compound; symmetry; method; formation energy E_f calculated with spin–orbit coupling (SOC) [eV/atom]
Os6TaRh5; Immm; ML-r2SCAN; -0.06
K2RaNb2O7; No. 164; ML-r2SCAN; -2.84
Cs3SnBi6Pb; R-3m; ML-r2SCAN+rVV10; -0.29
La5Pt2Bi; No. 140; ML-r2SCAN; -0.99